# Predictions of a model fitted to DFT for real and hypothetical materials (not calculations)

1. Fd-3m SrPd2(110) on P-62m CaAs(10-10): ML-r²SCAN+rVV10 with HSE06 band edges (remark: this method failed a lab check) electron barrier 0.13 eV
2. orthorhombic YSi(010) on top of half-Heusler ZrCoBi(110): ML-r²SCAN+rVV10 with HSE06 band edges (remark: this method failed a lab check) electron barrier 0.64 eV
3. pyrite-type CuS2(100) on top of rhombohedral RbLaSe2(10-11): ML-r²SCAN+rVV10 with HSE06 band edges (remark: this method failed a lab check) electron barrier 2.07 eV
4. hexagonal NbN(10-10) on top of hexagonal BN(0001): ML-r²SCAN+rVV10 with HSE06 band edges (remark: this method failed a lab check) electron barrier 4.21 eV
5. rhombohedral Ni3S2(10-11) on top of hexagonal CuScO2(10-10): ML-r²SCAN+rVV10 with HSE06 band edges (remark: this method failed a lab check) electron barrier 2.06 eV
6. orthorhombic TiSi(110) on top of tetragonal Sr4P2O(101): ML-r²SCAN+rVV10 with HSE06 band edges (remark: this method failed a lab check) electron barrier 0.57 eV
7. cubic AuZn(110) on top of chalcopyrite ZnSnSb2(100): ML-r²SCAN+rVV10 with HSE06 band edges (remark: this method failed a lab check) electron barrier 0.39 eV
8. hexagonal PtSb(10-10) on top of cubic K2SiF6(111): ML-r²SCAN+rVV10 with HSE06 band edges (remark: this method failed a lab check) electron barrier 5.03 eV
9. cubic LaCd(100) on top of monoclinic Gd3BiO3(100): ML-r²SCAN+rVV10 with HSE06 band edges (remark: this method failed a lab check; 4f levels left out) electron barrier 0.65 eV
10. fcc Au(110) on top of rock-salt NiO(100): ML-r²SCAN+rVV10 with HSE06 band edges (remark: this method failed a lab check) electron barrier 2.76 eV
11. tetragonal Zr3Ge(110) on top of rhombohedral ZnSnF6(01-12): ML-r²SCAN+rVV10 with HSE06 band edges (remark: this method failed a lab check) electron barrier 0.16 eV
12. hexagonal Ni3N(0001) on top of monoclinic ScNbO4(010): ML-r²SCAN+rVV10 with HSE06 band edges (remark: this method failed a lab check) electron barrier 1.25 eV
13. cubic TaN(100) on top of palmierite-type Sr3V2O8(0001): ML-r²SCAN+rVV10 with HSE06 band edges (remark: this method failed a lab check) electron barrier 0.42 eV
14. marcasite-type CuSe2(101) on top of monoclinic ScAl3N4(010) [wurtzite (11-20)]: ML-r²SCAN+rVV10 with HSE06 band edges (remark: this method failed a lab check) electron barrier 3.08 eV
15. tetragonal CoPt(001) on top of orthorhombic Ag2SO4(001): ML-r²SCAN+rVV10 with HSE06 band edges (remark: this method failed a lab check) electron barrier 1.11 eV
16. hexagonal Tm(10-10) on top of orthorhombic LaOS(110), coincidence cell 3: ML-r²SCAN+rVV10 with HSE06 band edges (remark: this method failed a lab check; 4f levels left out) electron barrier 0.79 eV